Output of a DFT surrogate for materials that may not exist (not calculations):

With ML-DFT-HSE06, we obtain for Ga4ZrTe8 in C2/m an estimated energy band gap of 0.39 eV.

Calculations on CaAl4O7 in Cmcm, No. 63 with ML-DFT-HSE06 yield an estimated energy band gap of 5.83 eV.

Calculations on Ta2GeS2 in P3m1, No. 156 with ML-HSE06+D3 yield an estimated energy band gap of 0.00 eV.

Calculations on Sr2BiIrO6 in P21/c, No. 14 with ML-DFT-HSE06 yield an estimated energy band gap of 0.99 eV.

With ML-DD-RSH-CAM with spin-orbit coupling, we obtain for SrCaAgInAs2H2 in Pmna, No. 53 an estimated energy band gap of 1.40 eV.

With ML-DFT-HSE06, we obtain for Ca8Ti7H4O20 in P-1 an estimated energy band gap of 2.83 eV.

Calculations on LiLaS2 in R-3m, No. 166 with ML-DFT-HSE06 yield an estimated energy band gap of 2.92 eV.

Calculations on TlCrGeSeS3 in P21/m, No. 11 with ML-DFT-HSE06 yield an estimated energy band gap of 1.15 eV.

With ML-DFT-HSE06, we obtain for PbCo(MoO3)2 in Pna21, No. 33 an estimated energy band gap of 1.76 eV.

Calculations on Zn2GaAg4AuO9 in P2/m, No. 10 with ML-DFT-HSE06 yield an estimated energy band gap of 0.57 eV.

Calculations on C14H17NO2S3 in P-1, No. 2 with ML-G0W0 with spin-orbit coupling yield an estimated energy band gap of 4.27 eV.

With ML-DFT-HSE06, we obtain for H14C13N6O2F2 in Cc an estimated energy band gap of 4.21 eV.

With ML-DFT-HSE06, we obtain for La5Sb4P in I4/mmm, No. 139 an estimated energy band gap of 0.00 eV.

With ML-DFT-HSE06, we obtain for Cs2AgVTeS3 in Cc, No. 9 an estimated energy band gap of 1.90 eV.

With ML-DD-RSH-CAM with spin-orbit coupling, we obtain for C7H5O2Cl in P2 an estimated energy band gap of 5.73 eV.

Calculations on Sc3SiOSe in P21/m, No. 11 with ML-DFT-HSE06 yield an estimated energy band gap of 0.00 eV.

Calculations on LiAgBr2 in I-42d with ML-DFT-HSE06 yield an estimated energy band gap of 3.75 eV.

With ML-GW (G0W0 from HSE06), we obtain for K4MgO3(O2) in P-1, No. 2 an estimated energy band gap of 6.22 eV.

Calculations on Si6H6BiF4N3 in P-1, No. 2 with ML-DFT-HSE06 yield an estimated energy band gap of 2.81 eV.

With ML-DFT-HSE06, we obtain for AgC6F5 in P-1 an estimated energy band gap of 3.85 eV.

Calculations on BaHo2Hf4Se12 in C2/m with ML-G0W0 with spin-orbit coupling (remark: 4f levels left out) yield an estimated energy band gap of 2.20 eV.

With ML-DFT-HSE06, we obtain for SrZn4 in Cmcm, No. 63 an estimated energy band gap of 0.00 eV.

With ML-DFT-HSE06, we obtain for H23C24N6Cl3O3 in P-1, No. 2 an estimated energy band gap of 3.24 eV.

Calculations on Gd24Ga7SbO48 in Cm, No. 8 with ML-DFT-HSE06 yield an estimated energy band gap of 3.65 eV.